Calculated results with some random noise added

approximate r2SCAN gives vacancy-mediated In diffusion in Ga2O3 (space group C2/m) (β-phase, on Ga's site, paired with a vacancy of Ga, charge -3) (remark: The r2SCAN search in the smaller supercell gave a path whose top lies 0.4 eV above this path's highest saddle in that same cell) a migration barrier (along [0 1 0]) of 2.03 eV.
approximate HSE06 predicts that the Li_Ga substitutional defect adjacent to H at an interstitial site in wurtzite GaN has a pair binding energy at total charge +1 of 1.83 eV.